Within ML-G0W0 with spin-orbit coupling, BaIn$_2$Se$_2$ (space group C222$_1$) is found to have an estimated VBM–CBM gap of 1.04 eV.
C$_{12}$H$_{18}$F$_4$O$_6$ (space group P2$_1$2$_1$2) was studied in ML-HSE06+D3, where its estimated VBM–CBM gap equals 7.24 eV.